Within ML-HSE06 with spin–orbit coupling, In0.625Ga0.375As/In0.5Al0.5As on GaSb(001) is found to have a predicted band gap Eg of In0.5Al0.5As of 1.0 eV. scheelite-type RbReO4 (300 K) was studied in ML-DFT-r2SCAN, where its thermal diffusivity of the lattice equals 0.5 mm²/s. Within ML-DFT-r2SCAN, Ca2Rh2Co3Sn (No. 8) is found to have a predicted Eg (with SOC) of 0.0 eV. Within ML-DFT-r2SCAN, CsInTe2 (No. 119) is found to have a C12 of 13 GPa. HgBeTe2 (No. 122) was studied in ML-DFT-HSE06, where its predicted Eg (with SOC) equals 1.6 eV. Rb2Ca2PuCl8O (No. 148) was studied in ML-r2SCAN+rVV10, where its hole eff. mass (ab plane) equals 7 m₀. Within ML-DFT-r2SCAN, a neutral Pt-site vacancy in Sr10La7Y14Ge2Pt9 (No. 82) (Pt-rich chemical potentials) is found to have a total magnetic moment change ΔM of 0.0 Bohr magnetons. BaZnOS(001)/AgScSe2(0001) was studied in ML-r2SCAN+rVV10 with HSE06 band edges, where its electron barrier from AgScSe2 into BaZnOS equals 1.1 eV.